These notes report only estimates from a machine-learned model of what the named methods would give, not calculations or measurements. Some random noise has been added.

We consider the Au(111)/HfN(110) (rock salt structure) junction incorporating boron at 1/2 monolayer coverage (remark: not checked against measurements), for which the ML-predicted r2SCAN relaxed work of separation (cost per unit area of detaching the film, with the impurity on the more favourable face) is about 2.3 J/m2.
For the C_i defect held at a dopant-vacancy complex of composition N3V in diamond cubic silicon (Fd-3m, cubic), we find the ML-predicted HSE06 neutral-interstitial binding energy to be about 1.3 eV.
Within the ML-predicted HSE06 approximation, the binding energy (positive if they attract) (between neutral defects) for substitutional vanadium adjacent to interstitial Co in diamond cubic Si (Fd-3m) takes the value about 1.1 eV.
Based on ML-predicted HSE06, the binding energy for neutral defects (positive means attraction) for a vanadium interstitial defect paired with Na replacing Ge in rutile GeO₂ (P4₂/mnm) is estimated at 7.54 eV.
For the complex binding energy (isolated defects minus complex) for neutral pair from neutral constituents for a complex of selenium at the oxygen position and the zirconium interstitial (Se_O–Zr_i) in ceria (ceric oxide), the ML-predicted HSE06 value is -0.4 eV.
ML-predicted HSE06 binding energy (positive if they attract) (between neutral defects) for a pair made of an interstitial vanadium atom and a Ni-on-Ge substitution in zincblende SiGe (ordered arrangement of the alloy atoms): 1.9 eV.
For the cumulative binding energy of a dopant-vacancy complex of composition Ga2MgV in α-Ge (remark: all defects neutral), ML-predicted HSE06 yields 2.64 eV.
Method: ML-predicted r2SCAN+rVV10; property: relaxed film-substrate work of separation; structure: Mo(110)/ZrO2(001) (tetragonal zirconia structure) with an amount of carbon equivalent to 0.31 ML between film and substrate (remark: this method failed a lab check: a work of adhesion's change between two substrates); value: about 1.65 J/m2.
Property: binding energy (positive if they attract) (between neutral defects); system: a fluorine dopant on a germanium site paired with a platinum dopant on a germanium site (F_Ge–Pt_Ge) in zinc blende Si0.5Ge0.5 (F-43m, modeled as an ordered alloy); ML-predicted HSE06 value: about 1.5 eV.
Applied to the As-Bi pair (As<sub>O</sub>–Bi<sub>O</sub>) in θ-alumina, ML-predicted HSE06 gives the binding energy E<sub>b</sub> (positive = bound) for neutral pair from neutral constituents as 0.4 eV.
Evaluating the stepwise interstitial binding energy for Ge containing ruthenium at an interstitial site attached to a monovacancy with two P substituted in its first shell (remark: all defects neutral) with ML-predicted HSE06 gives about 4.0 eV.
When Si_{Ge}-C_{i} in germanium (Ge) is treated with ML-predicted HSE06, the Eb (isolated defects minus complex) for neutral defects is 1.0 eV.
ML-predicted HSE06 puts the pair stabilization energy (energy saved by combining two neutral defects into a neutral complex) for a pair of adjacent defects in 1L MoTe2 comprising substitutional niobium on the Te site and substitutional bismuth on the Mo site at about 0.97 eV.
The short answer is that the ML-predicted r2SCAN+rVV10 relaxed separation work for the interface between Mo(110) and TiN(110) (rock salt structure) containing an amount of carbon equivalent to 0.82 ML (remark: this method has passed no lab check, and failed one on pairs that react) is 3.3 J/m2.
The ML-predicted r2SCAN prediction for the segregation energy per dopant atom of the manganese interstitial at an interface site in the ZrGe/SiGe(110) stack (remark: an idealized interface) is -2.5 eV.
